| Compound | Space group | Theory | Remark | Result |
|---|---|---|---|---|
| amorphous Hf68Ag32 oxide | - | ML-r2SCAN with HSE06's shift | a learned potential made the glass; this method failed a lab check | predicted E_Tauc 3.98 eV |
| single-layer BiOBr supported on Cu (110) | - | ML-r2SCAN+rVV10 with HSE06 band edges | this method failed a lab check | n-type Schottky barrier -0.58 eV |
| BaLu6Zr5Bi2W | Cmcm | ML-r2SCAN | - | intrinsic resistivity at 300 K 105 μΩ cm |
| Sm2TiNiO6 | P-1 | ML-r2SCAN | - | ΔH_f -3.17 eV per atom |